Machine-learning estimates, not calculations

cubic Sc$_2$O$_3$ (Ia$\bar{3}$), B$_{\mathrm{Sc}}$–N$_{\mathrm{O}}$ complex
functional: ML-estimated HSE06
remark: shallow levels aren't counted
transition level above valence band (+2/+1): 2.26 eV

zinc-blende InP (F-43m), Ag on In's site next to C on P's site
functional: ML-HSE06
remark: shallow levels aren't counted
transition level above valence band (0/-1): 0.16 eV

β-Ga$_2$O$_3$ (C2/m), Mg$_{\mathrm{Ga}}$–N$_{\mathrm{i}}$ complex
functional: ML-HSE06
remark: shallow levels aren't counted
transition level above valence band (+1/0): 1.88 eV

GaN, Ag$_{\mathrm{Ga}}$–Li$_{\mathrm{i}}$ complex
functional: ML-predicted HSE06
remark: shallow levels aren't counted
transition level above valence band (0/-1): 1.03 eV

monoclinic HfO$_2$ (P2$_1$/c), Nb$_{\mathrm{Hf}}$–W$_{\mathrm{Hf}}$ complex
functional: ML-predicted HSE06
remark: shallow levels aren't counted
transition level above valence band (+1/0): 3.75 eV

CdTe, Co$_{\mathrm{i}}$–F$_{\mathrm{i}}$ complex
functional: surrogate HSE06
remark: shallow levels aren't counted
transition level above valence band (+1/0): 0.49 eV

h-BN, N$_{\mathrm{B}}$–Re$_{\mathrm{B}}$ complex
functional: surrogate HSE06
remark: shallow levels aren't counted
transition level above valence band (+1/0): 2.81 eV

alpha-Al2O3 (R-3c), interstitial Fe next to interstitial O
functional: estimated HSE06
remark: shallow levels aren't counted
transition level above valence band (+3/+2): 1.37 eV

wurtzite AlN (P63mc), Ag on Al's site next to a vacancy of Al
functional: estimated HSE06
remark: shallow levels aren't counted
transition level above valence band (0/-1): 1.82 eV

Si, Pd$_{\mathrm{Si}}$–Cu$_{\mathrm{i}}$ complex
functional: estimated HSE06
remark: shallow levels aren't counted
transition level above valence band (0/-1): 0.85 eV

alpha-quartz SiO$_2$ (P3$_2$21), B$_{\mathrm{Si}}$–Cd$_{\mathrm{Si}}$ complex
functional: ML-predicted HSE06
remark: shallow levels aren't counted
transition level above valence band (-2/-3): 4.69 eV

3C-SiC (F-43m), Bi on Si's site next to a vacancy of C
functional: ML-estimated HSE06
remark: shallow levels aren't counted
transition level above valence band (+3/+2): 0.75 eV

beta-Si$_3$N$_4$ (P6$_3$/m), K$_{\mathrm{i}}$–Mn$_{\mathrm{i}}$ complex
functional: estimated HSE06
remark: shallow levels aren't counted
transition level above valence band (+1/0): 4.04 eV

bixbyite In$_2$O$_3$, Mo$_{\mathrm{In}}$–V$_{\mathrm{O}}$ complex
functional: ML-HSE06
remark: shallow levels aren't counted
transition level above valence band (+4/+3): 1.62 eV

tetragonal SrTiO3 (I4/mcm), C on O's site next to La on Sr's site
functional: ML-predicted HSE06
remark: shallow levels aren't counted
transition level above valence band (+5/+1): 2.58 eV

cubic C (Fd$\bar{3}$m), Co$_{\mathrm{i}}$–H$_{\mathrm{i}}$ complex
functional: surrogate HSE06
remark: shallow levels aren't counted
transition level above valence band (+1/0): 1.98 eV